To the reader: each result here is what a machine-learned model estimates the named functional would give, not a calculation or measurement. Some random noise has been added.

For a system consisting of the WC/Ge(111) interface with Na at an interstitial site (remark: an idealized interface), the ML-r2SCAN segregation energy (minimum dopant energy over interface sites minus its energy within the semiconductor) is about 0.5 eV.
In ML-r2SCAN, the energy of segregation (dopant at the optimal interface site minus dopant in the semiconductor) associated with interstitial C placed at the K-on-SiGe(110) interface (remark: an idealized interface) is -2.2 eV.
ML-r2SCAN | one Fe atom in an interstitial position at the buried interface of V3Ge-covered Si(111) (remark: an idealized interface) | best-site segregation energy (interface minus semiconductor interior) | about -2.8 eV
For substitutional Sn at an interface site in the Lu3Si5/Si(111) stack (remark: an idealized interface), the ML-r2SCAN segregation energy is -0.4 eV.
For a single S interstitial placed at the Ti3Pt5-on-Si(111) interface (remark: an idealized interface), the segregation energy (negative when the best interface site is more stable than a site inside the semiconductor) expected from ML-r2SCAN is -1.86 eV.
In ML-r2SCAN, the best-site segregation energy (interface minus semiconductor interior) associated with Ge at a site normally held by Si sitting between the Pt film and the Si(111) surface (remark: an idealized interface) is -0.2 eV.
For reference, the ML-r2SCAN interfacial segregation energy for a single Be atom replacing Ge at the interface that Ge(001) forms with Pd (remark: an idealized interface) is -1.3 eV.
For the Sb-on-Si substitution at the interface between RhGa and Si(111) (remark: an idealized interface), the dopant segregation energy expected from ML-r2SCAN is -1.4 eV.
The ML-r2SCAN result for the best-site segregation energy of Mg on Ge(001) with the Al_Ge substitutional defect at the interface (remark: an idealized interface) is -0.28 eV.
Turning to a single In atom replacing Si at the ZrC/Si(111) interface (remark: an idealized interface), the ML-r2SCAN energy of segregation (dopant at the optimal interface site minus dopant in the semiconductor) amounts to -1.4 eV.
The predicted dopant segregation energy for an interstitial Fe atom placed at the Lu3Si5 (AlB2 type with ordered vacancies)-on-Ge(110) interface (remark: an idealized interface), using ML-r2SCAN, is -3.0 eV.
Our ML-r2SCAN estimate of the interfacial segregation energy (energy at the preferred interface site, taking the semiconductor interior as zero) for the Ru_i defect at the interface of Ge(110) with an overlayer of WSi2 (remark: an idealized interface) is -3.6 eV.
